# Values estimated by a neural network for known or invented materials (not first-principles results)

LiY(CN₂)₂ (Pbcn) / ML-r2SCAN / predicted energy band gap 4.11 eV
Fm-3m Cs2ZrCl6(110) on P-4m2 CdZnTe2(100) [zincblende (110)], fit 2 / ML-r²SCAN+rVV10 with HSE06 band edges / valence band step from CdZnTe₂ to Cs₂ZrCl₆ -3.13 eV
Zr₄Mo₃Tc₅ (P6̄m2), neutral technetium vacancy defect, Tc-rich / ML-r2SCAN / E_f 2.56 eV
Sc₃ZnO (Pm3̄m) / ML-r2SCAN / predicted energy band gap 0.00 eV